According to ML-r²SCAN+rVV10 with HSE06 band edges, antisite Sb on the Zn sublattice in ZnSiSb2 in No. 122 (at the allowed chemical potentials that minimize its formation energy) (remark: further charges may be stable) has a ΔHf (EF = E_VBM + Eg/2) of 2.10 eV. At the ML-r²SCAN with HSE06 band edges level, a vacant Zr site in NaZr2(PO4)3 in No. 167 (at the allowed chemical potentials that minimize its formation energy) (remark: further charges may be stable) shows a ΔHf (EF = E_VBM + Eg/2) of 4.30 eV. According to ML-r²SCAN with HSE06 band edges, N at the S position in Co2Ge3S3 in No. 148 (at the allowed chemical potentials that minimize its formation energy) (remark: further charges may be stable) has a ΔHf (EF = E_VBM + Eg/2) of 2.15 eV. According to ML-r²SCAN with HSE06 band edges, Eu at the In position in Na2In2S3 in No. 12 (at the allowed chemical potentials that minimize its formation energy) (remark: further charges may be stable) has a ΔHf (EF = E_VBM + Eg/2) of 1.09 eV. At the ML model of the study of a defect (r²SCAN, against HSE06's band edges) level, interstitial H in SrAl2O4 in P63 (remark: further charges may be stable) shows an E_f(defect) at EF = (EV + EC)/2 for the most favorable chemical potentials of 0.98 eV. According to ML-r²SCAN with HSE06 band edges, Mo at the Hf position in ordered Hf0.25Ti0.75O2 in No. 2 (at the allowed chemical potentials that minimize its formation energy) (remark: further charges may be stable) has a ΔHf (EF = E_VBM + Eg/2) of -0.22 eV. At the ML-r²SCAN with HSE06 band edges level, F on O's site in PtP2O6 in Pmna (in the growth that favours it most) (remark: further charges may be stable) shows a ΔHf (EF = E_VBM + Eg/2) of 1.94 eV. According to an ML model of the study of a defect (r²SCAN, against HSE06's band edges), Mg at the Mn position in Na2MnRh2S6 in No. 12 (remark: further charges may be stable) has an E_f(defect) at EF = (EV + EC)/2 for the most favorable chemical potentials of 1.06 eV. According to ML-r²SCAN+rVV10 with HSE06 band edges, Sn on As's site in LaAs2 in P21/c (in the growth that favours it most) (remark: further charges may be stable) has a ΔHf (EF = E_VBM + Eg/2) of 1.17 eV. At the ML-r²SCAN with HSE06 band edges level, antisite N on the In sublattice in luzonite-type Ga0.75In0.25N (at the allowed chemical potentials that minimize its formation energy) (remark: further charges may be stable) shows a ΔHf (EF = E_VBM + Eg/2) of 6.52 eV. According to ML-r²SCAN+rVV10 with HSE06 band edges, a P interstitial defect in K3BAs2 in No. 15 (at the allowed chemical potentials that minimize its formation energy) (remark: further charges may be stable) has a ΔHf (EF = E_VBM + Eg/2) of 1.80 eV. According to ML-r²SCAN with HSE06 band edges, a vacant S site in Ge8Si15CS48 in No. 1 (at the allowed chemical potentials that minimize its formation energy) (remark: further charges may be stable) has a ΔHf (EF = E_VBM + Eg/2) of 0.90 eV. At the ML-r²SCAN with HSE06 band edges level, La at the Ca position in Ca6TiO8 in No. 225 (at the allowed chemical potentials that minimize its formation energy) (remark: further charges may be stable) shows a ΔHf (EF = E_VBM + Eg/2) of -0.89 eV. According to ML-r²SCAN+rVV10 with HSE06 band edges, interstitial O in Bi2O2S in No. 15 (at the allowed chemical potentials that minimize its formation energy) (remark: further charges may be stable) has a ΔHf (EF = E_VBM + Eg/2) of 1.03 eV. At the ML-r²SCAN with HSE06 band edges level, a Li interstitial defect in SrB2O4 in No. 60 (at the allowed chemical potentials that minimize its formation energy) (remark: further charges may be stable) shows a ΔHf (EF = E_VBM + Eg/2) of 0.25 eV. At the ML-r²SCAN+rVV10 with HSE06 band edges level, As at the P position in AlB2P3 in No. 9 (at the allowed chemical potentials that minimize its formation energy) (remark: further charges may be stable) shows a ΔHf (EF = E_VBM + Eg/2) of 0.19 eV. At the ML model of the study of a defect (r²SCAN, against HSE06's band edges) level, Mo at the W position in WO3 in No. 14 (remark: further charges may be stable) shows an E_f(defect) at EF = (EV + EC)/2 for the most favorable chemical potentials of -0.17 eV. At the ML-r²SCAN with HSE06 band edges level, Tm at the Mg position in double perovskite La2MgTiO6 (at the allowed chemical potentials that minimize its formation energy) (remark: further charges may be stable) shows a ΔHf (EF = E_VBM + Eg/2) of -0.84 eV. According to ML-r²SCAN with HSE06 band edges, Ir at the Zn position in ZnS in No. 216 (at the allowed chemical potentials that minimize its formation energy) (remark: further charges may be stable) has a ΔHf (EF = E_VBM + Eg/2) of 1.99 eV. At the ML model of the study of a defect (r²SCAN+rVV10, against HSE06's band edges) level, Li at the Y position in BaSrY2S5 in No. 5 (remark: further charges may be stable) shows an E_f(defect) at EF = (EV + EC)/2 for the most favorable chemical potentials of 0.93 eV. According to ML-r²SCAN with HSE06 band edges, W on Ba's site in Ba3WN4 in Pmn21 (in the growth that favours it most) (remark: further charges may be stable) has a ΔHf (EF = E_VBM + Eg/2) of 4.69 eV. According to ML-r²SCAN+rVV10 with HSE06 band edges, Br at the Se position in ordered GeSe0.75S0.25 in No. 2 (at the allowed chemical potentials that minimize its formation energy) (remark: further charges may be stable) has a ΔHf (EF = E_VBM + Eg/2) of 0.95 eV. At the ML-r²SCAN with HSE06 band edges level, N at the O position in Lu2Ti4O11 in No. 15 (at the allowed chemical potentials that minimize its formation energy) (remark: further charges may be stable) shows a ΔHf (EF = E_VBM + Eg/2) of 2.00 eV. According to ML-r²SCAN with HSE06 band edges, a vacant Li site in Li2HgP4O12 in No. 14 (at the allowed chemical potentials that minimize its formation energy) (remark: further charges may be stable) has a ΔHf (EF = E_VBM + Eg/2) of 0.37 eV. At the ML-r²SCAN with HSE06 band edges level, Pt at the P position in CuAl3P2Se2 in No. 115 (at the allowed chemical potentials that minimize its formation energy) (remark: further charges may be stable) shows a ΔHf (EF = E_VBM + Eg/2) of 2.41 eV. At the ML-r²SCAN+rVV10 with HSE06 band edges level, a Sr interstitial defect in AgBi2Se3Br in No. 11 (at the allowed chemical potentials that minimize its formation energy) (remark: further charges may be stable) shows a ΔHf (EF = E_VBM + Eg/2) of 2.24 eV. According to ML-r²SCAN+rVV10 with HSE06 band edges, antisite Cd on the Rb sublattice in RbErCdTe3 in No. 63 (at the allowed chemical potentials that minimize its formation energy) (remark: further charges may be stable) has a ΔHf (EF = E_VBM + Eg/2) of 1.17 eV. According to ML-r²SCAN with HSE06 band edges, interstitial O in Ho3AlO6 in No. 148 (at the allowed chemical potentials that minimize its formation energy) (remark: further charges may be stable) has a ΔHf (EF = E_VBM + Eg/2) of 0.79 eV. According to an ML model of the study of a defect (r²SCAN, against HSE06's band edges, with one trapped carrier's self-interaction removed), Mg on Ga's site in AlGa3N4 in I-42m (remark: further charges may be stable) has an E_f(defect) at EF = (EV + EC)/2 for the most favorable chemical potentials of 0.81 eV. At the ML model of the study of a defect (r²SCAN, against HSE06's band edges) level, interstitial Zn in In4Sn3O12 in P-1 (remark: further charges may be stable) shows an E_f(defect) at EF = (EV + EC)/2 for the most favorable chemical potentials of -1.30 eV. According to ML-r²SCAN with HSE06 band edges, F at the O position in Mg3TeO6 in No. 206 (at the allowed chemical potentials that minimize its formation energy) (remark: further charges may be stable) has a ΔHf (EF = E_VBM + Eg/2) of 0.46 eV. According to ML-r²SCAN with HSE06 band edges, a Cu interstitial defect in SrAc2O4 in No. 122 (at the allowed chemical potentials that minimize its formation energy) (remark: further charges may be stable) has a ΔHf (EF = E_VBM + Eg/2) of 2.56 eV.